{"compound": "K2RbNb6Cl6O12", "space_group": "P3221", "method": "ML-DFT-r2SCAN", "energy of formation [eV/atom]": -2.55}
{"compound": "Li3LaDy2Se6", "space_group": "Immm", "method": "ML-DFT-r2SCAN", "energy of formation [eV/atom]": -1.96}
{"compound": "MnCrVO6", "space_group": "P-1", "method": "ML-r²SCAN+U", "energy of formation [eV/atom]": -2.14}
{"compound": "Na2Pd2CoS4", "space_group": "C2/m", "method": "ML-DFT-r2SCAN", "energy of formation [eV/atom]": -0.69}